Estimated by a model fitted to DFT

Calculations on the PdSi(111)/Rh(111) interface with ML-predicted r2SCAN+rVV10 (remark: this method has passed no lab check, and failed one on pairs that react) yield a work of separation of 4 J/m2.
Calculations on YGe3(010) on top of NiSb2(101) with ML-predicted r2SCAN+rVV10 yield a work of separation of 2 J/m2.
Calculations on Co2MnGa(100) on top of Sb2S3(101) with ML-predicted r2SCAN+rVV10 (remark: this method failed a lab check: work of separation) yield a work of separation of 2.4 J/m2.
Calculations on P-3m1 CaMg2As2(10-11) on Pnma SnS(100) with ML-predicted r2SCAN+rVV10 yield a work of separation of 0.5 J/m2.